Learned estimates of DFT results for known or invented materials (not calculations).

| compound | symmetry | method | solar absorptance at zero transmittance [%] |
|---|---|---|---|
| ScTa4B6 | Cmmm | ML-r2SCAN | 45.7 |
| La2P3PdRh4 | P-4m2 | ML-r2SCAN | 46.5 |
| Cu2RhY3 | P-3m1 | ML-r2SCAN | 40.4 |
| AgTi3Zn | P21/m | ML-r2SCAN | 40.8 |
| Os3Si4Zr | Cmcm | ML-r2SCAN | 51.4 |
| TiNi6Sn | P4/mmm | ML-r2SCAN | 35.0 |
| Al2HfIn2 | Cmcm | ML-r2SCAN | 35.4 |
| LaRh6SbSn3 | C2 | ML-r2SCAN | 44.6 |
| Au3GaSr2 | Pmm2 | ML-r2SCAN | 38.9 |
| YCuAu4Pd2 | R-3m | ML-r2SCAN | 35.1 |
| Hf7Ir11Ni2Ti6 | P4/mmm | ML-r2SCAN | 43.6 |
| Al2BaCd2 | I4/mmm | ML-r2SCAN | 40.4 |
| CoFeIn3La | Pmma | ML-r2SCAN | 43.9 |
| K8Pd2ScTl11Zn | I4/mmm | ML-r2SCAN | 40.0 |
| AgGa5Y4 | P4/mmm | ML-r2SCAN | 38.5 |
| AgFeIr2Zn2 | Immm | ML-r2SCAN | 40.3 |